Formula, Functional, Remark, Formation energy [eV/atom]
amorphous Si60K28Al12 oxide, ML-r2SCAN+rVV10, a learned potential made the glass, -2.90